Machine-learning estimates for real and hypothetical materials (not simulated directly)

We ran ML-r2SCAN with HSE06's shift on glassy As34Ge15Te51 (remark: a learned potential made the glass; this method failed a lab check) and found that its predicted Tauc band gap is 0.7 eV.
We ran ML-r2SCAN with HSE06's shift on amorphous Si95Sc5 oxide (remark: a learned potential made the glass; this method failed a lab check) and found that its predicted Tauc band gap is 7.0 eV.
When glassy Sb23S49Se28 is calculated with ML-r2SCAN with HSE06's shift (remark: a learned potential made the glass; this method failed a lab check), the predicted Tauc band gap is 1.5 eV.
We ran ML-r2SCAN with HSE06's shift on glassy 58.6SiO2-30.9TiO2-10.5La2O3 (mol%) (remark: a learned potential made the glass; this method failed a lab check) and found that its predicted Tauc band gap is 4.6 eV.
We ran ML-r2SCAN with HSE06's shift on glassy Ge24Zr33As43 (remark: a learned potential made the glass; this method failed a lab check) and found that its predicted Tauc band gap is 1.9 eV.
When glassy 50.5Ta2O5-29.7Sc2O3-19.8TiO2 (mol%) is calculated with ML-r2SCAN with HSE06's shift (remark: a learned potential made the glass; this method failed a lab check), the predicted Tauc band gap is 4.5 eV.
When amorphous Al48Nb47Si5 oxide is calculated with ML-r2SCAN with HSE06's shift (remark: a learned potential made the glass; this method failed a lab check), the predicted Tauc band gap is 4.4 eV.
When glassy 33.7SnO2-16.3In2O3-26.7TeO2-23.3ZnO (mol%) is calculated with ML-r2SCAN with HSE06's shift (remark: a learned potential made the glass; this method failed a lab check), the predicted Tauc band gap is 2.7 eV.